formula; theory; remark; Schottky barrier height for holes [eV]
P6222 NbGe2(0001) on Cmc21 Bi2GeO5(100); ML-r2SCAN+rVV10 with HSE06 band edges; this method failed a lab check; 2.70
rhombohedral PdCoO2(01-12) on a paraelectric BaAl2O4(0001) substrate; ML-r2SCAN+rVV10 with HSE06 band edges; this method failed a lab check; 2.93